Estimates, from a fitted model

Columns: ML-estimated modulus of rigidity [GPa]; ML-estimated bulk modulus [GPa]; ML-estimated fusion temperature [K]; ML-estimated average atomic volume [Å³]; ML-estimated total thermal conductivity [W/(m K)]
S4O 6.5 9.3 375 23.2 2.4
Si2As2S 23 37.1 1173 22.1 7.3
Ta2Fe 90 225 2104 15.63 18
TeP2 20 27.2 821 24.8 5.6
La2FeO4 (Pnma) 54 123 2008 14.16 2.3
Sr0.9Eu0.1As2Pt2 31 102 1445 19.89 14
BAlCl 27 36.9 931 16.59 12
GeH4Na4O6 19 36.0 835 11.33 2.3
Sm2Ti2S7 39 82 1529 20.2 0.8
Al6Si 28 81 848 16.43 110
Cr3Pb5Cl19 (I4cm, #108) 11 26.0 756 25.4 0.63
Ce0.97Mo0.03S2 37 80 1902 22.6 1.9
Mn11Te3Ru6O29 46 123 1418 11.85 2.4
Mo5AlB2 140 263 2293 12.77 23
Ta7NbCr2Cu3O26 80 189 1839 11.24 2.6
Si3SnTe4 16 30.4 831 28.5 1.3
Ba0.92Ni4Sb8.42Sn3.58 (Im-3, #204) 43 78 1086 23.5 14
CdP 30 66 1019 21.5 2.3
Zr0.03Ti0.97N0.964 190 301 3101 9.70 57
Er0.04Ni2.94O4 (Fd-3m, #227) 64 178 1638 9.55 9
Er4Sn6Rh7 58 129 1835 19.06 16
ZrVSn 61 114 1841 19.31 7.1
Mg3As1.99Te0.01 26 52 1650 23.2 3.5
Ag0.6Rb1.4S 7.3 19.2 921 35.0 1.0